Surrogate-model predictions

ML-estimated r2SCAN+rVV10 predicts that P63mc CdS(10-10) on P63/mmc SrAgP(10-10) has an ideal work of separation of 0.63 J/m².
ML-estimated r2SCAN+rVV10 gives Zr(0001) in contact with fluorite-type NiSi2(111) (remark: this method has passed no lab check, and failed one on pairs that react) an ideal work of separation of 3.66 J/m².
ML-estimated r2SCAN+rVV10 gives a cubic ZrRu(100)/cubic Pd(110) stack an ideal work of separation of 5.03 J/m².
ML-estimated r2SCAN+rVV10 predicts that a hexagonal NiAs(10-10)/orthorhombic K2PtS2(011) stack (remark: this method failed a lab check: work of separation) has an ideal work of separation of 0.44 J/m².
ML-estimated r2SCAN+rVV10 gives P42/mnm MoO2(101) on R-3c Cr2O3(0001) (remark: this method failed a lab check: work of separation) an ideal work of separation of 1.69 J/m².
ML-estimated r2SCAN+rVV10 predicts that an orthorhombic Sr2Sn(101)/hexagonal ZnO(10-10) stack has an ideal work of separation of 1.92 J/m².
ML-estimated r2SCAN+rVV10 predicts that P4/mcc NbTe4(111) on P4/mmm NbIr(100) has an ideal work of separation of 2.66 J/m².
ML-estimated r2SCAN+rVV10 predicts that an orthorhombic Ti6Ge5(010)/orthorhombic InI(001) stack (remark: this method failed a lab check: work of separation) has an ideal work of separation of 1.09 J/m².
ML-estimated r2SCAN+rVV10 predicts that a cubic PtSn2(111)/cubic Cu3Au(111) stack has an ideal work of separation of 1.76 J/m².
ML-estimated r2SCAN+rVV10 predicts that a tetragonal HgI2(001)/cubic YNiBi(100) stack has an ideal work of separation of 1.33 J/m².
ML-estimated r2SCAN+rVV10 predicts that an orthorhombic PtGe(001)/tetragonal PbClF(001) stack (remark: this method failed a lab check: work of separation) has an ideal work of separation of 0.34 J/m².
ML-estimated r2SCAN+rVV10 predicts that an orthorhombic Cu3Al(021)/rhombohedral RbLaO2(10-14) stack (remark: this method failed a lab check: work of separation) has an ideal work of separation of 0.95 J/m².
ML-estimated r2SCAN+rVV10 gives a W(110) (Im-3m)/cubic InSb(100) stack (remark: this method failed a lab check: work of separation) an ideal work of separation of 2.55 J/m².
ML-estimated r2SCAN+rVV10 predicts that a cubic Yb(110)/cubic Nb3Pt(110) stack has an ideal work of separation of 2.86 J/m².
ML-estimated r2SCAN+rVV10 gives a cubic TbHg(100)/cubic SrS(100) stack (remark: this method failed a lab check: work of separation) an ideal work of separation of 0.93 J/m².
ML-estimated r2SCAN+rVV10 gives P4/mmm MnIr(112) on P-3m1 Mg3Sb2(0001) (remark: this method failed a lab check: work of separation) an ideal work of separation of 2.51 J/m².